{"compound": "Fm-3m NbN(100) on Cmcm KCuO2(010)", "method": "ML-r2SCAN+rVV10 with HSE06 band edges", "remark": "this method failed a lab check", "electron barrier [eV]": 1.07}
{"compound": "Au(111) deposited on K2SiF6(110)", "method": "ML-r2SCAN+rVV10 with HSE06 band edges", "remark": "this method failed a lab check", "electron barrier [eV]": 4.57}
{"compound": "LaPt2(110) deposited on Ag2O(100)", "method": "ML-r2SCAN+rVV10 with HSE06 band edges", "remark": "this method failed a lab check", "electron barrier [eV]": -0.12}
{"compound": "V5Si3(110) deposited on Gd3GaO6(110)", "method": "ML-r2SCAN+rVV10 with HSE06 band edges", "remark": "this method failed a lab check; 4f levels left out", "electron barrier [eV]": 1.42}
{"compound": "Ti2InN(10-10) deposited on CuInTe2(103)", "method": "ML-r2SCAN+rVV10 with HSE06 band edges", "remark": "this method failed a lab check", "electron barrier [eV]": 0.41}
{"compound": "TiAl(110) deposited on BeTe(110)", "method": "ML-r2SCAN+rVV10 with HSE06 band edges", "remark": "this method failed a lab check", "electron barrier [eV]": 1.22}
{"compound": "LaMg(100) deposited on SrO(100), fit 2", "method": "ML-r2SCAN+rVV10 with HSE06 band edges", "remark": "this method failed a lab check", "electron barrier [eV]": 0.53}
{"compound": "TbZn(110) deposited on MgPdF6(21-3-2), fit 2", "method": "ML-r2SCAN+rVV10 with HSE06 band edges", "remark": "this method failed a lab check; 4f levels left out", "electron barrier [eV]": 0.73}
{"compound": "Pt(111) deposited on Ca3SiO(110)", "method": "ML-r2SCAN+rVV10 with HSE06 band edges", "remark": "this method failed a lab check", "electron barrier [eV]": 0.84}
{"compound": "TiAlN2(001) [rock salt (100)] deposited on Zn3P2(001)", "method": "ML-r2SCAN+rVV10 with HSE06 band edges", "remark": "this method failed a lab check", "electron barrier [eV]": 0.72}
{"compound": "Fm-3m Cu(111) on I23 Bi12SiO20(110)", "method": "ML-r2SCAN+rVV10 with HSE06 band edges", "remark": "this method failed a lab check", "electron barrier [eV]": 1.17}
{"compound": "Ni2Si(001) deposited on SnTe(100)", "method": "ML-r2SCAN+rVV10 with HSE06 band edges", "remark": "this method failed a lab check", "electron barrier [eV]": 0.41}
{"compound": "Fm-3m Ag(111) on I4/mcm CsN3(110)", "method": "ML-r2SCAN+rVV10 with HSE06 band edges", "remark": "this method failed a lab check", "electron barrier [eV]": 3.80}
{"compound": "Fddd TiGe2(111) on I4/mmm Ba2PbO4(001)", "method": "ML-r2SCAN+rVV10 with HSE06 band edges", "remark": "this method failed a lab check", "electron barrier [eV]": -0.13}
{"compound": "TiAl3(001) deposited on CuNbO3(110)", "method": "ML-r2SCAN+rVV10 with HSE06 band edges", "remark": "this method failed a lab check", "electron barrier [eV]": 0.43}
{"compound": "Ti8C5(01-12) deposited on BaSnO3(100)", "method": "ML-r2SCAN+rVV10 with HSE06 band edges", "remark": "this method failed a lab check", "electron barrier [eV]": -0.77}